Machine-learning estimates, not calculations

ML-predicted r²SCAN+rVV10 predicts that the Cu$_{3}$Sn(001) [Pmmn]/Sr$_{3}$Ti$_{2}$O$_{7}$(001) [I4/mmm] interface (remark: this method failed a lab check: work of separation) has an interface separation energy of 0.69 J/m2. ML-predicted r²SCAN+rVV10 predicts that Fm-3m Mg2Ge(111) on I4/mmm Nd2O2Te(103) has an interface separation energy of 0.83 J/m2.